Estimated by a model fitted to DFT

We ran ML-predicted r2SCAN+rVV10 on body-centered tetragonal In(001) on an orthorhombic BaPd(010) substrate and found that its ideal work of separation (W_sep) is 1.32 J m-2.

When Im-3m W(110) on Pm-3m HfRu(111) is calculated with ML-predicted r2SCAN+rVV10, the ideal work of separation (W_sep) is 4.95 J m-2.

We ran ML-predicted r2SCAN+rVV10 on tetragonal NbP(101) on a rhombohedral Sr₂NBr(0001) substrate (remark: this method failed a lab check: work of separation) and found that its ideal work of separation (W_sep) is 0.32 J m-2.

We ran ML-predicted r2SCAN+rVV10 on Pm-3m HfIr3(100) on I-43d Y2C3(100) and found that its ideal work of separation (W_sep) is 3.83 J m-2.

We ran ML-predicted r2SCAN+rVV10 on hexagonal Sc₂O₂S(0001) on a cubic PbS(110) substrate and found that its ideal work of separation (W_sep) is 0.46 J m-2.

We ran ML-predicted r2SCAN+rVV10 on hexagonal Hf(0001) on a delafossite PtCoO₂(0001) substrate and found that its ideal work of separation (W_sep) is 7.49 J m-2.

When tetragonal Fe₂B(211) on a tetragonal Sn(110) substrate is calculated with ML-predicted r2SCAN+rVV10, the ideal work of separation (W_sep) is 2.31 J m-2.

We ran ML-predicted r2SCAN+rVV10 on tetragonal K₂UO₄(001) on a tetragonal BaO₂(110) substrate and found that its ideal work of separation (W_sep) is 0.6 J m-2.

We ran ML-predicted r2SCAN+rVV10 on the K(110)–Si₂N₂O(110) (sinoite structure) interface (remark: this method failed its lab check) and found that its separation work is 1.2 J m-2.

When bcc Na(100) on an orthorhombic PtGe(001) substrate is calculated with ML-predicted r2SCAN+rVV10, the ideal work of separation (W_sep) is 1.52 J m-2.

We ran ML-predicted r2SCAN+rVV10 on anti-ThCr2Si2-type Gd₂BiO₂(001) on a fcc Ni(110) substrate and found that its ideal work of separation (W_sep) is 2.96 J m-2.

When Pnma LaScO3(100) on P-43m Cu3NbS4(110) is calculated with ML-predicted r2SCAN+rVV10, the ideal work of separation (W_sep) is 0.98 J m-2.

We ran ML-predicted r2SCAN+rVV10 on α2-Ti₃Al(0001) on a cubic CaS(100) substrate (remark: this method failed a lab check: work of separation) and found that its ideal work of separation (W_sep) is 1.13 J m-2.

When L12 CuAu₃(110) on a monoclinic LaTaO₄(100) substrate is calculated with ML-predicted r2SCAN+rVV10 (remark: this method failed a lab check: work of separation), the ideal work of separation (W_sep) is 1.08 J m-2.

We ran ML-predicted r2SCAN+rVV10 on TaN(101̄0) (P6̄2m) on a CsCl-type HoHg(111) substrate and found that its ideal work of separation (W_sep) is 3.5 J m-2.

We ran ML-predicted r2SCAN+rVV10 on R-3c Ga2O3(10-11) on Fm-3m LaP(100) and found that its ideal work of separation (W_sep) is 1.4 J m-2.

When fcc Ag(100) on a rock-salt CdO(100) substrate is calculated with ML-predicted r2SCAN+rVV10 (remark: this method failed a lab check: work of separation), the ideal work of separation (W_sep) is 1.22 J m-2.

We ran ML-predicted r2SCAN+rVV10 on cubic NbC(100) on a hexagonal Zr(101̄1) substrate and found that its ideal work of separation (W_sep) is 3.7 J m-2.

When tetragonal SnO₂(110) on an orthorhombic PdF₄(100) substrate is calculated with ML-predicted r2SCAN+rVV10, the ideal work of separation (W_sep) is 1.23 J m-2.

When cubic YPo(100) on a rutile RuO₂(110) substrate is calculated with ML-predicted r2SCAN+rVV10, the ideal work of separation (W_sep) is 3.5 J m-2.

When I41/amd Sn(100) on C2/m As2Te3(201) is calculated with ML-predicted r2SCAN+rVV10 (remark: this method failed a lab check: work of separation), the ideal work of separation (W_sep) is 0.4 J m-2.

We ran ML-predicted r2SCAN+rVV10 on I4/mmm La2BiO2(103) on Cmcm Y3Ge4(001) and found that its ideal work of separation (W_sep) is 1.26 J m-2.

When δ-Ni₂Si(001) on a tetragonal Hf₂Si(211) substrate is calculated with ML-predicted r2SCAN+rVV10, the ideal work of separation (W_sep) is 4.03 J m-2.

We ran ML-predicted r2SCAN+rVV10 on trigonal Ta₂C(011̄1) on a hexagonal YCuO₂(112̄0) substrate (remark: this method failed a lab check: work of separation) and found that its ideal work of separation (W_sep) is 1.81 J m-2.

When cubic Nb₃Sn(111) on a trigonal Ni₂In₃(0001) substrate is calculated with ML-predicted r2SCAN+rVV10, the ideal work of separation (W_sep) is 3.22 J m-2.

When orthorhombic BaCeO₃(001) on a cubic CuI(110) substrate is calculated with ML-predicted r2SCAN+rVV10, the ideal work of separation (W_sep) is 0.87 J m-2.

We ran ML-predicted r2SCAN+rVV10 on marcasite-type NiSb₂(010) on an orthorhombic Ru₅Si₃(010) substrate and found that its ideal work of separation (W_sep) is 3.04 J m-2.

We ran ML-predicted r2SCAN+rVV10 on bcc Ta(110) on a D022 NbGa₃(001) substrate and found that its ideal work of separation (W_sep) is 4.63 J m-2.

We ran ML-predicted r2SCAN+rVV10 on I-42d CdSiAs2(110) on P4mm BaTiO3(110) and found that its ideal work of separation (W_sep) is 1.28 J m-2.

We ran ML-predicted r2SCAN+rVV10 on cubic Cu₃Au(111) on a corundum-type Mg₄Nb₂O₉(0001) substrate (remark: this method failed a lab check: work of separation) and found that its ideal work of separation (W_sep) is 0.77 J m-2.

When C2/m CoGe(001) on P63/mmc Ta2GaC(0001) is calculated with ML-predicted r2SCAN+rVV10, the ideal work of separation (W_sep) is 4.5 J m-2.

When Fm-3m TiN(100) on P63mc KSnAs(10-10) is calculated with ML-predicted r2SCAN+rVV10 (remark: this method failed a lab check: work of separation), the ideal work of separation (W_sep) is 0.67 J m-2.